| Compound | Space group | System | Method | Remark | Result |
|---|---|---|---|---|---|
| beryllium orthovanadate (Be3V2O8) | No. 166 | missing O atom | ML-hybrid DFT (HSE06) | further charges may be stable | transition level ε(0/+1) measured from the VBM 3.58 eV |
| Rb3NaTeO4(010) slab | No. 15 | - | ML-DFT (r2SCAN) | - | valence band maximum below the vacuum level 3.43 eV |
| monolayer GaSe on ZrN(100) | - | - | ML-r²SCAN+rVV10 with HSE06 band edges | this method failed a lab check | n-type barrier height 0.47 eV |
| AgCuSiSe3 | Cc | (001) surface | ML-r²SCAN+rVV10 | - | valence band maximum below the vacuum level 5.16 eV |